Estimates, from a fitted model

For each compound: ML-estimated band gap [eV]; ML-estimated electronic dielectric constant; ML-estimated average volume per atom [Å³/atom]; ML-estimated low-frequency dielectric constant
Ge0.06Pb0.94S is 0.58 16.7 26.0 203
S2Se2Sr2Zr [I4/mmm] is 1.4 6.8 26.7 31.2
cesium titanium copper selenide (CsTiCuSe3) is 0.56 8.9 25.4 40.5
ScRuCl7 is 2.0 3.95 25.4 5.7
thallium indium tin selenide (Tl0.79In0.8Sn0.21Se2) is 1.7 7.6 28.7 23.1
FeBi(SO3)3 is 2.6 3.55 13.85 11.8
Na2Mg3(SnTe4)2 is 1.2 7.4 31.8 13.7
Fe4Bi2Se0.5O8.5 [Pbam] is 1.9 5.3 13.43 19.2
La3CoAlS7 is 1.8 5.7 22.4 15.4
potassium silver zirconium sulfide (KAgZrS3) is 1.9 6.5 23.0 29.7
Sr3InCuPO8 is 2.7 3.49 13.27 11.5
Ba3Mn4O8Pd is 1.9 4.92 14.60 20.0
cesium cadmium scandium telluride (CsCdScTe3) is 1.5 6.6 35.2 14.1
Y2STe1.8Se0.2 is 1.3 8.0 28.8 16.5
Na2Hg1.53Be1.47Si2S8 is 3.2 4.82 21.2 10.1
aluminum copper selenide (Al0.9Cu1.2Se1.8) is 2.6 6.2 21.0 8.5
barium lutetium zinc selenide (BaLu2ZnSe5) [I4/mcm] is 2.1 6.5 25.4 15.3
CsHgC3O3As3 is 2.5 4.13 22.3 7.3
SrYbAl1.8Fe0.2Si2N5O2 [P63mc] is 3.3 3.94 12.49 11.3
copper cesium indium sulfide (Cu0.4032Cs0.0168In2S3) [R-3m] is 1.4 7.0 22.2 13.4
CsYbSrS3 is 2.8 4.26 28.4 10.9
KBiSeO is 1.3 6.9 24.3 41.6
Cs2Al2SiO6 [Cc] is 6.6 2.60 16.52 7.4
Cs2Ge0.75Sn2.25Sb2S10 is 2.3 5.8 28.4 18.6
europium niobium sulfide (EuNbS4) is 1.5 8.9 22.2 15.7
ScAg(TaSe3)2 [P-31c] is 0.50 12.5 22.0 22.3
copper bismuth cobalt selenide (CuBiCoSe3) is 0.47 15.4 21.9 28.8
Al0.04Ba0.96Sb0.05Te0.95 is 2.4 5.9 41.7 12.8
niobium silver nitride (NbAgN2) [R-3m] is 1.5 12.5 13.28 40.3
KYbO2 is 4.5 3.35 15.27 13.1
BaSr2WO6 [I4/m] is 3.7 3.99 15.28 22.5
Ca4As2Br3 is 2.1 5.0 28.4 9.9